ordered Hf0.25Ti0.75P (space group P3m1)
functional: ML-r2SCAN meta-GGA
longitudinal sound speed: 6.9 km/s

NaAgPd10Se2 (space group Cm)
functional: ML-r2SCAN meta-GGA
longitudinal sound speed: 4.0 km/s